Estimates from a network trained on simulations (not calculations).

ML-r²SCAN+rVV10 predicts that La2CoGaO6 (Pmma) (at 300 K) has a lattice part of the thermal conductivity along c of 4.6 W/(m K).

ML-r²SCAN+U predicts that the (12-32) surface of Ba3ScLaO6 (R-3c) has an azimuthally averaged tensile surface stress of 0.26 N/m.

ML-r²SCAN+rVV10 with HSE06 band edges gives a La-on-Sr antisite defect (La_Sr) in La1 N1 Se1 Sr1 (No. 160) (in the growth that favours it most) (remark: further charges may be stable) an energy of formation for net charge +1 with the electron chemical potential at the VBM of -2.07 eV.

ML-DFT-r2SCAN gives Be2 S1 Se1 (No. 122) a maximum phonon gap of 116 cm-1.

ML-r²SCAN+rVV10 predicts that BaZrBr6 (C2/c) has an energy of formation including the spin-orbit interaction of -1.96 eV per atom.

ML-DFT-r2SCAN gives Ag1 As1 O5 Sn1 (No. 15) a bandgap pressure coefficient α_P of 15 meV/GPa.

ML-r²SCAN+U gives Cl1 Cr1 O4 (No. 2) a cell volume per atom of 13.4 A^3/atom.

ML-r²SCAN+U predicts that Cr1 O6 Sn2 Ta1 (No. 11) has a lattice vibrational free energy at 200 K of 47.1 meV per atom.